# Approximate values from a learned model for real and hypothetical materials (not first-principles results)

ML-hybrid DFT (HSE06) run on O8SiSr2TiZn2 (space group No. 123), (1 1 0) face, from the bulk band edges finished: ionization potential = 6.7 eV
ML-DFT (r2SCAN) run on FeS2 (space group Pnnm), (011) surface, from the bulk band edges finished: ionization potential = 5.3 eV
ML-hybrid DFT (HSE06) run on K2HAsO4·6H2O (space group Cc), (110) surface, from the bulk band edges finished: ionization potential = 7.3 eV
ML-hybrid DFT (HSE06) run on Sr2SnO4 (space group Cmce), (010) surface, from the bulk band edges finished: ionization potential = 5.2 eV
ML-r²SCAN+rVV10 run on FeNaS2 (space group No. 187), (11-22) face, from the bulk band edges finished: ionization potential = 5.2 eV
ML-hybrid DFT (HSE06) run on Ag2MgS4Sn (space group No. 121), (0 0 1) face, from the bulk band edges finished: ionization potential = 5.9 eV
ML-hybrid DFT (HSE06) run on Co2K4O5 (space group No. 14), (1 0 -2) face, from the bulk band edges finished: ionization potential = 4.4 eV
ML-hybrid DFT (HSE06) run on AgAlO2 (space group Pna21), (100) surface, from the bulk band edges finished: ionization potential = 7.1 eV
ML-r²SCAN+rVV10 run on LiVH4·H2O (space group No. 14), (0 0 1) face, from the bulk band edges finished: ionization potential = 4.3 eV
ML-DFT (r2SCAN) run on AgS2Sc (space group No. 127), (2 1 0) face, from the bulk band edges finished: ionization potential = 5.4 eV
ML-r²SCAN+U run on Ca2Ti3Se8 (space group C2/m), (31-1) surface, from the bulk band edges finished: ionization potential = 5.6 eV
ML-r²SCAN+U run on Lu2NiO5 (space group P42/mbc), (110) surface, from the bulk band edges finished: ionization potential = 5.8 eV